Properties predicted by machine learning for materials that may not exist:

compound, symmetry, system, method, remark, result
Rh₈AlMn₆Sc₂La₁₆, P4̄, -, ML-r²SCAN, -, predicted band gap 0.00 eV
amorphous Zr₈₂Ge₁₀Sn₈, -, -, ML-r²SCAN+rVV10, a learned potential made the glass, Young's modulus 86 GPa
"β-(Al₀.₃₇₅Ga₀.₆₂₅)₂O₃/β-Al₁.₂₅In₀.₂₅Ga₀.₅O₃ heterostructure, strained to β-Al₀.₅In₀.₅GaO₃ (2̄01)", -, -, an ML model of a dielectric-dependent hybrid with spin–orbit coupling, this method failed a lab check, hole barrier from the first layer into the second 0.10 eV
GaLuTeO₆, P312, -, ML-r²SCAN, -, hole mass 5.4 m_e
AlGaCdSiAs₄, Pmm2, "Al/As site exchange, charge: 0", ML-r²SCAN+rVV10, -, energy to exchange two nearby atoms 2.37 eV
GaSb (001)–K interface, -, -, ML-r²SCAN, -, interface energy -0.92 J/m²
SnCoYN₃, R3m, -, ML-r²SCAN, -, predicted band gap 0.43 eV
MgTe (101̄0) grown on CaGeN₂ (001), -, -, ML-r²SCAN+rVV10 with HSE06 band edges, -, valence offset (film less substrate) 0.53 eV